# Estimates from a network trained on simulations for possibly hypothetical materials (not calculations)

ML-r2SCAN+rVV10 gives amorphous (La2O3)0.69(Al2O3)0.21(Nb2O5)0.1 (remark: a learned potential made the glass) a formation energy relative to the pure elements of -3.56 eV atom⁻¹.